Interstitial O in P2O5 (P21/m) was studied in ML-HSE06 (remark: further charges may be stable), where its (+/0) defect level above the top of the valence band equals 1.54 eV. Within ML-r2SCAN, amorphous Al43La42Si15 oxide (remark: a learned potential made the glass) is found to have an estimated band gap including tail states of 4.26 eV. Within ML-HSE06, on the structure from r2SCAN, BiTeO<sub>3</sub>I (#14) is found to have a high-frequency dielectric constant (HSE06) of 5.21. Within ML-r2SCAN+rVV10 with HSE06 band edges, Cu3Au(111) on SiO2(110) (rutile structure) is found to have an n-type barrier height of 3.37 eV. amorphous silicon magnesium oxynitride (Mg/(Si+Mg) = 0.08, N/(N+O) = 0.15) was studied in an ML model of a learned potential, where its mass per unit volume equals 2.40 g/cm^3. Pt<sub>2</sub>Ge(10-11) (P-62m) deposited on BaTiO<sub>3</sub>(100) (P4mm), coincidence cell 2 was studied in ML-r2SCAN+rVV10 (remark: this method failed a lab check), where its work of interfacial separation equals 1.31 J/m^2. NiP<sub>2</sub>O<sub>5</sub> (#63) was studied in ML-r2SCAN+U, where its estimated E<sub>g</sub> equals 3.55 eV. Within ML-r2SCAN, Te dissolved in Cu at 400 K is found to have a Gibbs energy of GB segregation of -0.97 eV. NdB<sub>3</sub>C<sub>3</sub> (#223) was studied in ML-HSE06 (remark: 4f levels left out), where its estimated E<sub>g</sub> equals 0.05 eV. Within ML-r2SCAN, the (312) surface of ZrPtZn5 (P4/mmm) is found to have an E<sub>vac</sub> − E<sub>F</sub> of 3.97 eV. a film of Sn(100) on ilmenite-structured ZnTiO<sub>3</sub>(0001) was studied in ML-r2SCAN+rVV10 (remark: this method failed a lab check), where its work of separation (WoS) equals 0.69 J/m^2. amorphous Si55Y26Li19 oxide was studied in ML-r2SCAN+rVV10 (remark: a learned potential made the glass), where its formation energy per atom (E<sub>form</sub>) equals -3.16 eV per atom. The (-111) surface plane of In<sub>24</sub>Ga<sub>7</sub>LaN<sub>32</sub> (#8) was studied in ML-r2SCAN, where its specific surface energy equals 1.42 J/m^2. Within ML-r2SCAN, GaNi<sub>3</sub>B<sub>2</sub> (#12) is found to have a shear modulus G of 90 GPa. Within ML-G0W0 with spin-orbit coupling, sodium hexachlorohafnate (Na<sub>2</sub>HfCl<sub>6</sub>) (#225) is found to have an estimated E<sub>g</sub> of 6.89 eV. Within ML-r2SCAN+D4, SrPdS<sub>2</sub>O<sub>8</sub> (#148) is found to have a bulk elastic modulus of 60 GPa.